Rough figures, taken from calculations and perturbed at random

Calculations on the Ba-S pair (Ba_{Hf}–S_{O}) in monoclinic hafnium(IV) oxide with approximate HSE06 (remark: Ba_Hf–S_O(+4) may not be converged; the host may rearrange around Ba_Hf(+1); a lower state of Ba_Hf(+1) may be missing; S_O(+8) may not be converged) yield a pair binding energy (> 0 is attractive) for Fermi level at the host's own trapped hole's level of 1.07 eV.